{"compound": "amorphous tantalum hafnium oxide (Ta₀.₇₅Hf₀.₂₅O₂.₃₇₅)", "method": "ML-r2SCAN+rVV10", "remark": "a learned potential made the glass", "average bond length [Å]": 2.00}
{"compound": "amorphous ZrAlON (32.6 at.% Zr, 8.2 at.% Al, 22.5 at.% O and 36.7 at.% N)", "method": "ML-r2SCAN+rVV10", "remark": "a learned potential made the glass", "average bond length [Å]": 2.12}
{"compound": "amorphous H57Ti19Nb9O15 at 2.384 g/cm³", "method": "ML-r2SCAN+rVV10", "remark": "a learned potential made the glass", "average bond length [Å]": 1.95}
{"compound": "amorphous GeAlYON (22.1 at.% Ge, 8.2 at.% Al, 7.1 at.% Y, 53.2 at.% O and 9.4 at.% N)", "method": "ML-r2SCAN+rVV10", "remark": "a learned potential made the glass", "average bond length [Å]": 1.96}